orthorhombic B3FMg5O9 (space group Pnma, orthorhombic), H_i, in the growth limit that most favours this defect by ML-r2SCAN with HSE06 band edges (remark: further charges may be stable) => formation energy with Fermi level in mid gap 1.89 eV
I-4 BPO4(100) on P42/mmc PtS(101) by ML-r2SCAN+rVV10 with HSE06 band edges => valence offset (film less substrate) -5.77 eV
Zn5Te3Se2 (space group I4/mmm) by ML-r2SCAN+rVV10 => estimated band gap 0.00 eV
Sn(100) on CaO(001) (rock salt structure) by ML-r2SCAN+rVV10 with HSE06 band edges => electron barrier 2.56 eV
trigonal AsCsO3Sr (space group P3, trigonal) by ML-DFT-HSE06 => static permittivity 8.4
tetragonal Ca4O8SiTi (space group I4/mmm, tetragonal) by ML-DFT-r2SCAN => static permittivity 34.3
orthorhombic CaInLa3MgO8 (space group Amm2, orthorhombic) by ML-DFT-HSE06 => estimated band gap 4.24 eV
rhombohedral Al2Ca2Ge2Te (space group R-3m, rhombohedral), (0001) surface, from the bulk band edges by ML-DFT-HSE06 => ionization potential 4.45 eV
trigonal AsI2RbSr2 (space group P-3m1, trigonal) by ML-DFT-HSE06 => estimated band gap 2.17 eV
tetragonal ordered K1.75Li0.25PdI6 (space group I-42m, tetragonal) by ML-HSEsol => estimated band gap 0.98 eV
orthorhombic Al2CoFe3 (space group Cmcm, orthorhombic), (001) surface by ML-DFT-r2SCAN => work function 4.61 eV
Mg3WP4 (space group P-3), (10-11) surface by ML-r2SCAN+rVV10 => work function 4.38 eV
crystalline Sn on amorphous ZrO2 with 4.5 O/nm² between them by ML-DFT-r2SCAN (remark: a learned potential made the glass) => unrelaxed work of separation 2.50 J/m²
Ti3Sb contact on GaAs(100) by ML-r2SCAN with HSE06 band edges (remark: this method failed a lab check) => electron barrier 0.56 eV
melt-quenched amorphous Zr72N18H10 (ρ = 2.283 g/cm³) by ML-r2SCAN+rVV10 (remark: a learned potential made the glass) => Young's modulus 111 GPa
MoN contact on Si(100) by ML-r2SCAN with HSE06 band edges (remark: this method failed a lab check) => electron barrier 0.50 eV